Estimated by a model fitted to DFT

The S_O-V_In pair in bixbyite In2O3 was studied in ML-estimated HSE06 (remark: shallow levels aren't counted), where its thermodynamic +1/-1 level above the valence band equals 2.4 eV.

The Br_Se-Ge_W complex in 2H-WSe2 (P63/mmc) was studied in ML-predicted HSE06 (remark: shallow levels aren't counted), where its ε(0/-1) referenced to the valence band edge equals 0.28 eV.

Within surrogate r2SCAN, vacancy-mediated C diffusion in ZrO2 (P42/nmc) (tetragonal, on O's site, paired with a vacancy of O, charge 0) is found to have a migration barrier of 1.52 eV.

A complex of a B atom occupying a Ga site and Ca at a Ga site in zinc-blende GaSb was studied in ML-predicted HSE06, where its charge-neutral pair binding energy equals 0.19 eV.

Lu in interstitial configuration carrying total charge +3 in Y2O3 (bixbyite) was studied in surrogate r2SCAN, where its diffusion barrier equals 1.92 eV.

Within surrogate HSE06, Sc substituting for Si paired with F at a site normally held by Si at nearest-neighbour distance in 4H-SiC (remark: shallow levels aren't counted) is found to have a transition level below conduction band (-1/-2) of 0.58 eV.

F on the P sublattice paired with substitutional Se on the P site at nearest-neighbour distance in zinc-blende InP was studied in ML-HSE06 (remark: shallow levels aren't counted), where its ε(+3/+1) referenced to the valence band edge equals 0.53 eV.

Ga occupying one Zn site adjacent to an interstitial C atom in wurtzite ZnO was studied in estimated HSE06 (remark: shallow levels aren't counted), where its transition level above valence band (+2/+1) equals 1.14 eV.

The V_N-Ni_i pair in w-AlN was studied in surrogate HSE06 (remark: shallow levels aren't counted), where its +1/0 level relative to the VBM equals 3.8 eV.

Within estimated HSE06, a single Se atom replacing Si in the first coordination shell of Fe at an interstitial site in silicon is found to have a complex binding energy with E_F at the conduction band's bottom of 0.57 eV.

Interstitial Ni in the +1 charge state in MgO (rock-salt) was studied in ML-estimated r2SCAN, where its rate-limiting migration barrier equals 0.28 eV.

Within ML-HSE06, the O monovacancy immediately neighbouring one Lu atom in place of a host Sc atom in cubic Sc2O3 (Ia-3) (remark: shallow levels aren't counted) is found to have a ε(0/-1) referenced to the valence band edge of 5.38 eV.

Within ML-estimated HSE06, C on O's site next to Sr on Si's site in α-quartz SiO2 (remark: shallow levels aren't counted) is found to have a ε(-2/-3) referenced to the valence band edge of 6.68 eV.

Within ML-predicted HSE06, As on O's site next to Nb on Zn's site in crystalline InGaZnO4, with Ga and Zn ordered in rows is found to have a Fermi-level-dependent binding energy at the conduction band's bottom of 0.92 eV.

Lithium in place of one boron atom paired with silicon at a boron site in h-BN was studied in ML-predicted HSE06, where its neutral complex dissociation energy equals 3.48 eV.

In on Hf's site next to interstitial O in Hf0.5Zr0.5O2 in hafnia's polar orthorhombic form, with Hf and Zr in alternate (001) planes was studied in surrogate HSE06, where its binding energy (positive if they attract) (In_Hf(0) + O_i(+2) → In_Hf–O_i(+2)) equals 0.66 eV.